Values estimated by a neural network for real and hypothetical materials (not calculations).

| Formula | Space group | System | Method | Energy required to interchange two atoms on nearby lattice sites [eV] |
|---|---|---|---|---|
| Ba2GaPN4 | Pmn21 | Ga and Ba on each other's sites, charge: 0 | ML-r2SCAN meta-GGA | 3.69 |
| TaDySr2O6 | P2_1/c, #14 | Dy–Sr antisite pair, charge: 0 | ML-r2SCAN meta-GGA | 1.58 |
| PdHf2 | I4/mcm, #140 | Pd–Hf antisite pair, charge: 0 | ML-r2SCAN meta-GGA | 1.57 |
| Zr8C3N2 | R-3m, #166 | Zr–C antisite pair, charge: 0 | ML-r2SCAN meta-GGA | 8.04 |
| LiPaUO6 | C2/m | Li and U on each other's sites, charge: 0 | ML-r2SCAN meta-GGA | 3.60 |
| Ti11O18 | P1 | O and Ti on each other's sites, charge: 0 | ML-r2SCAN+U | 5.98 |
| Zn2BiPO6 | P-1, #2 | Bi–Zn antisite pair, charge: 0 | ML-r2SCAN meta-GGA | 1.72 |
| TlPF6 (thallous hexafluorophosphate) | C2/c, #15 | P–Tl antisite pair, charge: 0 | ML-r2SCAN meta-GGA | 5.09 |
| Fe2BaSi2 | I4/mmm, #139 | Fe–Si antisite pair, charge: 0 | ML-r2SCAN meta-GGA | 2.37 |
| Cu2BAlO4 | P-3m1, #164 | Al–B antisite pair, charge: 0 | ML-r2SCAN meta-GGA | 0.96 |
| Tl2HgSiSe4 | I-42m | Tl and Hg on each other's sites, charge: 0 | ML-r2SCAN+rVV10 | 0.63 |
| HfGeO4 (hafnium germanate) | I4_1md, #109 | Ge–Hf antisite pair, charge: 0 | ML-r2SCAN meta-GGA | 0.01 |